Estimates, from a fitted model

For each compound: ML-estimated bulk modulus [gigapascals]; ML-estimated thermal conductivity κ [W m⁻¹ K⁻¹]
Sr2AsF: 43 2.12
SmCr2Bi3O9: 110 1.23
LaO2 (P6/mmm): 140 6.2
Co3N: 210 6.7
Mg0.215Fe0.4572La0.3048O: 130 3.26
SC2: 11 13.0
F: 4.0 2.33
Zr4Tm2N6C: 210 13.3
Al4C5: 180 17.7
PClO: 10 3.23
Pd3Lu3Nd2: 74 10.8
CuNdSeO: 90 2.22
Ir2Au: 280 52
Cu1.94In1.53Nd0.5088Ba0.0212: 80 28.9
BaSr2Si2O7: 90 1.66
Zr0.9Ca0.1O2: 180 3.21